Learned estimates of DFT results for materials that may not exist

When amorphous HfO<sub>2</sub> covered by crystalline Rh<sub>3</sub>Ru, interfacial oxygen 4.5 nm⁻² is calculated with ML-r2SCAN (remark: a learned potential made the glass; this method failed a lab check), the metal gate effective work function is 5.38 eV.
We ran ML-r²SCAN+rVV10 on a neutral Zn vacancy in Mg2ZnTe3 [Cc] (Zn-rich) and found that its energy of formation is 3.23 eV.
We ran ML-r²SCAN+rVV10 with HSE06 band edges on a film of cubic TiN (100) on cubic BaF<sub>2</sub> (111), fit 2 (remark: this method failed a lab check) and found that its E<sub>c</sub> − E<sub>F</sub> at the interface is 1.58 eV.
We ran ML-r²SCAN+rVV10 on the monolayer SnS<sub>2</sub>/Ag (100) interface and found that its unrelaxed work of separation W<sub>sep</sub> is 0.94 J m-2.
When Hf<sub>5</sub>P<sub>2</sub>H<sub>22</sub>C<sub>5</sub>O<sub>12</sub> [Cm, #8] is calculated with ML-r2SCAN, the hole effective mass is 6.6 m_0.
When Lu<sub>3</sub>Ni<sub>2</sub>(10-11) [R-3, #148] is calculated with an ML model of the study of adsorption in HSE06+D4 (starting from r²SCAN's structures), the energy change on chlorine adsorption using the HSE06 hybrid functional with Grimme's D4 dispersion is -3.24 eV.
When Tl<sub>3</sub>NbO<sub>7</sub> [Pnma, #62] is calculated with ML-r2SCAN, the κ<sub>L</sub> (avg., isotopically pure, 300 K, r2SCAN-BTE) is 1.88 W/mK.
When the amorphous Ta<sub>0.9</sub>Y<sub>0.1</sub>O<sub>2.4</sub>/monolayer MoSe<sub>2</sub> heterojunction is calculated with ML-r²SCAN with hybrid band edges (remark: a learned potential made the glass; this method failed a lab check), the conduction band offset (insulator relative to the semiconductor) is 0.80 eV.